Estimates for ideal, clean interfaces

monoclinic Bi2O3(010) covered by tetragonal HfO2(101) by ML-estimated r2SCAN+rVV10 -> work of separation W_sep 0.65 J m-2
rhombohedral SnSb2Te4(0001) covered by bcc Mo(111) by ML-estimated r2SCAN+rVV10 (remark: this method failed a lab check: work of separation) -> work of separation W_sep 2.14 J m-2
trigonal MgBe2N2(10-11) covered by trigonal CaMg2Bi2(10-11) by ML-estimated r2SCAN+rVV10 -> work of separation W_sep 0.47 J m-2
cubic NaCl(100) covered by AlB2-type YSi2(10-11) by ML-estimated r2SCAN+rVV10 (remark: this method failed a lab check: work of separation) -> work of separation W_sep 0.38 J m-2